Estimated by a model fitted to DFT

[estimated r2SCAN] zinc-blende ZnTe, diffusion of the F_Te-V_Te complex, q = +3: migration barrier = 1.42 eV
[ML-HSE06] 4H-SiC, diffusion of the Nb_C-V_C complex, q = 0: migration barrier = 4.95 eV
[ML-predicted HSE06] BAs (F-43m), Li migration by the vacancy mechanism, zinc-blende, on B's site, paired with a vacancy of B, charge +1: migration barrier = 3.04 eV
[ML-r2SCAN] AlN (P63mc), Ti migration by the interstitial mechanism, wurtzite, charge +1: migration barrier = 2 eV
[surrogate r2SCAN] HfO2 (P21/c), N migration by the interstitial mechanism, monoclinic, charge -1: migration barrier = 1.91 eV
[estimated r2SCAN] fluorite-type CaF₂, bromine hopping between interstitial positions, q = -1: migration barrier = 0.86 eV
[ML-predicted HSE06] ordered zinc-blende InGaAs₂, palladium hopping between interstitial positions, q = +1: migration barrier = 0.29 eV
[estimated r2SCAN] Cu (Fm-3m), P migration by the vacancy mechanism, fcc, on Cu's site, paired with a vacancy of Cu: migration barrier = 0.89 eV
[estimated r2SCAN] zinc-blende ZnS, nickel hopping between interstitial positions, q = +2: migration barrier = 0.7 eV
[surrogate r2SCAN] rhombohedral YOF, tungsten hopping between interstitial positions, q = +3: migration barrier = 1.84 eV
[estimated HSE06] zinc-blende InP, titanium hopping between interstitial positions, q = 0: migration barrier = 1.18 eV
[ML-predicted HSE06] GaP (F-43m), W migration by the interstitial mechanism, zinc-blende, charge +2: migration barrier = 1.54 eV